Estimated by a model fitted to DFT

[ML-r2SCAN+rVV10] Fd-3m Fe3O4(100) on Pm-3m HoRh(111): work of separation per unit area = 2.9 J m-2
[ML-r2SCAN+rVV10] Pa-3 PdAs2(111)/P6/mmm ThNi2(0001) junction: work of separation per unit area = 3.8 J m-2
[ML-r2SCAN+rVV10] P6/mmm MgB2(10-10) on P-3m1 Li2CeP2(0001) (remark: this method failed a lab check: work of separation): work of separation per unit area = 2 J m-2
[ML-r2SCAN+rVV10] I-42d AgGaS2(101)/Cmcm Sr2Ta2O7(010) junction: work of separation per unit area = 0.5 J m-2
[ML-r2SCAN+rVV10] R-3m PtCoO2(0001)/Fm-3m PbS(110) junction (remark: this method failed a lab check: work of separation): work of separation per unit area = 2.8 J m-2
[ML-r2SCAN+rVV10] P2_13 PdGa(100)/R-3c Al2O3(01-12) junction (remark: this method failed a lab check: work of separation): work of separation per unit area = 1.2 J m-2
[ML-r2SCAN+rVV10] Li(110) on a Fe2P-type Pd2Si(0001) substrate (remark: this method has passed no lab check, and failed one on pairs that react): interface separation energy = 2.3 J m-2
[ML-r2SCAN+rVV10] Pmmn Ag3Sn(100)/P6_3/mmc CaIn2P2(0001) junction (remark: this method failed a lab check: work of separation): work of separation per unit area = 1.7 J m-2
[ML-r2SCAN+rVV10] Al(111) on a MnP-type PtSi(210) substrate (remark: this method has passed no lab check, and failed one on pairs that react): interface separation energy = 2.3 J m-2
[ML-r2SCAN+rVV10] P6_3/mcm Ti5Si3(10-10)/I4/mmm In(110) junction: work of separation per unit area = 2.6 J m-2
[ML-r2SCAN+rVV10] P2_12_12_1 As2O5(100)/F-43m TiPtGe(100) junction: work of separation per unit area = 2.9 J m-2
[ML-r2SCAN+rVV10] Ccce AuSn4(010)/P6_3/mmc GaSe(0001) junction (remark: this method failed a lab check: work of separation): work of separation per unit area = 0.3 J m-2
[ML-r2SCAN+rVV10] Fd-3m Y2Ti2O7(100) on R-3m AgScO2(01-12): work of separation per unit area = 0.9 J m-2
[ML-r2SCAN+rVV10] P4/nmm BiOBr(001) on Cmcm Sr3Sn2O7(100): work of separation per unit area = 0.4 J m-2
[ML-r2SCAN+rVV10] Pnma LaYO3(100)/R-3c ScBO3(10-11) junction: work of separation per unit area = 1.2 J m-2
[ML-r2SCAN+rVV10] Pb(001) on a Ti-ended 312 MAX-type Ti3AlC2(0001) substrate (remark: this method has passed no lab check, and failed one on pairs that react): interface separation energy = 2.5 J m-2
[ML-r2SCAN+rVV10] Fd-3m LuRh2(110) on Pnma Ni2Si(100): work of separation per unit area = 4.2 J m-2
[ML-r2SCAN+rVV10] I41md TaAs(001) on P3121 GeO2(10-11) (remark: this method failed a lab check: work of separation): work of separation per unit area = 3.5 J m-2
[ML-r2SCAN+rVV10] Fd-3m LiGa(111) on I-42m Cu2ZnGeS4(001) (remark: this method failed a lab check: work of separation): work of separation per unit area = 1.2 J m-2
[ML-r2SCAN+rVV10] Fm-3m BaSe(100) on P42/mnm ZnF2(101): work of separation per unit area = 0.8 J m-2
[ML-r2SCAN+rVV10] Fm-3m Al(100)/C2/m Ni3Sn4(20-1) junction: work of separation per unit area = 2.2 J m-2
[ML-r2SCAN+rVV10] P4/mmm BaNb7O9(001)/F-43m GaSb(100) junction (remark: this method failed a lab check: work of separation): work of separation per unit area = 1.1 J m-2
[ML-r2SCAN+rVV10] P4/mmm TiAlN2(110) [rock salt (100)]/I-42d CuAlTe2(110) junction (remark: this method failed a lab check: work of separation): work of separation per unit area = 0.7 J m-2
[ML-r2SCAN+rVV10] Im-3 CoSb3(110) on P6222 CrSi2(10-10): work of separation per unit area = 2.7 J m-2
[ML-r2SCAN+rVV10] Pm-3m HfIr3(111)/P6_3/mmc Mg(0001) junction: work of separation per unit area = 3.1 J m-2
[ML-r2SCAN+rVV10] Fm-3m Pt(100)/Cmce KO(110) junction (remark: this method failed a lab check: work of separation): work of separation per unit area = 1.2 J m-2
[ML-r2SCAN+rVV10] Pnnm Ti2Se(110) on C2/m ZnV2O6(001) (remark: this method failed a lab check: work of separation): work of separation per unit area = 3.1 J m-2
[ML-r2SCAN+rVV10] P-62m TaN(11-20)/Fd-3m LiGa(100) junction: work of separation per unit area = 1.9 J m-2
[ML-r2SCAN+rVV10] C2/m NbSb2(20-1)/Pca2_1 HfO2(100) junction (remark: this method failed a lab check: work of separation): work of separation per unit area = 0.8 J m-2
[ML-r2SCAN+rVV10] P4_2/mnm MgF2(101)/P3_121 GeO2(01-11) junction: work of separation per unit area = 1 J m-2
[ML-r2SCAN+rVV10] Pnma BaH2(001)/I4_1/amd HfSiO4(100) junction: work of separation per unit area = 0.8 J m-2
[ML-r2SCAN+rVV10] I-43d Y2C3(100) on Pm-3m Ni3Ge(100): work of separation per unit area = 3.7 J m-2